# Machine-learning estimates for possibly hypothetical materials (not calculations)

ML-r2SCAN+rVV10 run on amorphous Zr0.86Ta0.1Hf0.04O2.05 (remark: a learned potential made the glass) finished: density (d) = 6.00 g/cm3
ML-r2SCAN+rVV10 run on amorphous Si83Hf17 oxide (remark: a learned potential made the glass) finished: density (d) = 3.19 g/cm3
ML-r2SCAN+rVV10 run on amorphous Si0.67Al0.33OxNy (N/(N+O) = 0.2) (remark: a learned potential made the glass) finished: density (d) = 2.65 g/cm3
ML-r2SCAN+rVV10 run on amorphous Lu0.59Zr0.2Al0.18Si0.03O1.615 (remark: a learned potential made the glass) finished: density (d) = 7.39 g/cm3
ML-r2SCAN run on Co81Cu11Y8 glass (remark: a learned potential made the glass) finished: density (d) = 8.23 g/cm3
ML-r2SCAN+rVV10 run on amorphous Hf49Al35La16 oxynitride with 5% N (remark: a learned potential made the glass) finished: density (d) = 7.12 g/cm3
ML-r2SCAN+rVV10 run on amorphous Zn0.47In0.45Sn0.08O1.305 (remark: a learned potential made the glass) finished: density (d) = 6.38 g/cm3
ML-r2SCAN+rVV10 run on amorphous Hf0.72Ta0.18K0.1O1.94 (remark: a learned potential made the glass) finished: density (d) = 8.68 g/cm3
ML-r2SCAN run on Cu38Hf62 glass (remark: a learned potential made the glass) finished: density (d) = 12.67 g/cm3
ML-r2SCAN+rVV10 run on amorphous Sn0.76Mg0.16Bi0.08O1.8 (remark: a learned potential made the glass) finished: density (d) = 6.38 g/cm3
ML-r2SCAN+rVV10 run on amorphous As21Ga7Te72 (remark: a learned potential made the glass) finished: density (d) = 5.48 g/cm3
ML-r2SCAN+rVV10 run on amorphous Si0.55Ba0.23Al0.22OxNy (N/(N+O) = 0.52) (remark: a learned potential made the glass) finished: density (d) = 3.69 g/cm3
ML-r2SCAN+rVV10 run on amorphous Ta85Sn15 oxide (remark: a learned potential made the glass) finished: density (d) = 7.41 g/cm3
ML-r2SCAN+rVV10 run on amorphous Si0.71B0.16Nb0.13O1.985 (remark: a learned potential made the glass) finished: density (d) = 2.44 g/cm3
ML-r2SCAN+rVV10 run on amorphous Se10Si24Te29Zr37 (remark: a learned potential made the glass) finished: density (d) = 5.37 g/cm3
ML-r2SCAN+rVV10 run on amorphous Zr67Na23Si10 oxide (remark: a learned potential made the glass) finished: density (d) = 4.63 g/cm3
ML-r2SCAN+rVV10 run on amorphous W0.38Ga0.25Ge0.23Zn0.14O2.115 (remark: a learned potential made the glass) finished: density (d) = 5.14 g/cm3
ML-r2SCAN+rVV10 run on amorphous Al36Hf54Se10 (remark: a learned potential made the glass) finished: density (d) = 9.88 g/cm3
ML-r2SCAN+rVV10 run on amorphous Sn0.71Zn0.14Si0.1Ge0.05O1.86 (remark: a learned potential made the glass) finished: density (d) = 5.97 g/cm3
ML-r2SCAN run on B16Co20Fe47Ni17 glass (remark: a learned potential made the glass) finished: density (d) = 7.87 g/cm3
ML-r2SCAN+rVV10 run on amorphous Ta0.72La0.28O2.22 (remark: a learned potential made the glass) finished: density (d) = 7.41 g/cm3
ML-r2SCAN+rVV10 run on Ca-La-Al-O glass (cation ratio Ca:La:Al = 52:36:12) (remark: a learned potential made the glass) finished: density (d) = 4.39 g/cm3
ML-r2SCAN+rVV10 run on amorphous Se43Si8S49 (remark: a learned potential made the glass) finished: density (d) = 2.95 g/cm3
ML-r2SCAN+rVV10 run on amorphous As61Ge7Sb8Te24 (remark: a learned potential made the glass) finished: density (d) = 5.25 g/cm3
ML-r2SCAN run on amorphous Ta61Ir25Si14 (remark: a learned potential made the glass) finished: density (d) = 15.88 g/cm3
ML-r2SCAN+rVV10 run on amorphous Pb0.54Hf0.46O1.46 (remark: a learned potential made the glass) finished: density (d) = 8.73 g/cm3
ML-r2SCAN+rVV10 run on amorphous Hf0.88Zr0.06Ti0.06O2 (remark: a learned potential made the glass) finished: density (d) = 8.98 g/cm3
ML-r2SCAN+rVV10 run on amorphous Mg0.44Ti0.3W0.26O1.82 (remark: a learned potential made the glass) finished: density (d) = 4.81 g/cm3
ML-r2SCAN+rVV10 run on amorphous Al54Y20Si18Hf8 oxynitride with 65% N (remark: a learned potential made the glass) finished: density (d) = 4.27 g/cm3
ML-r2SCAN run on amorphous Ta53B16W31 (remark: a learned potential made the glass) finished: density (d) = 16.14 g/cm3
ML-r2SCAN+rVV10 run on amorphous As28S47Ag25 (remark: a learned potential made the glass) finished: density (d) = 4.76 g/cm3
ML-r2SCAN+rVV10 run on amorphous S9Se69Y22 (remark: a learned potential made the glass) finished: density (d) = 4.67 g/cm3